AlAs1−xSbx (x = 0.4375)/In0.3125Al0.6875As0.875Sb0.125 interface on a (001) InAs substrate by ML-HSE06 + SOC (remark: this method failed a lab check) => conduction band offset ΔE_c (positive if lower in AlAs0.5625Sb0.4375) -0.18 eV
CaAu2Al4Si (R3) by ML-r²SCAN => formation energy from the elements -0.50 eV per atom